Properties predicted by machine learning for known or invented materials (not calculations):

Formula	Symmetry	System	Method	Specific surface energy [J/m^2]
Li3RhGa4	I4/mmm	(101) surface	ML-DFT-r2SCAN	0.87